These calculated values have been blurred a little, so none is exact.

Approximate r2SCAN | Sn<sub>i</sub> diffusion in β-Si<sub>3</sub>N<sub>4</sub> (+2 charge state) | migration barrier E<sub>m</sub> in the [0 0 1] direction | about 0.5 eV
For Al<sub>i</sub> diffusion in zinc-blende ZnS (+1 charge state), we find the approximate r2SCAN migration barrier in all three dimensions to be about 1.48 eV.
Result for Ta<sub>i</sub> diffusion in monoclinic ZrO<sub>2</sub> (+5 charge state) (remark: The lowest form's or the saddle's largest moves, in the smaller cell and then in HSE06, add up to over 0.8 Å, so HSE06's value is less sure), approximate r2SCAN level, migration barrier E<sub>m</sub> in the [1 0 1] direction: 2.2 eV.
Applied to diffusion of N-site S via N vacancies in wurtzite GaN (+2 charge state) (remark: The guest and the vacancy have formal charges of one sign, so they may repel, and be kept together only by the definition), approximate HSE06 gives the E<sub>m</sub> in the (0 0 1) plane as about 4.0 eV.
The table lists the approximate r2SCAN migration barrier in all three dimensions for diffusion of Ga-site Zn via Ga vacancies in zinc-blende GaAs (-4 charge state) (remark: The guest and the vacancy have formal charges of one sign, so they may repel, and be kept together only by the definition) as about 2.22 eV.
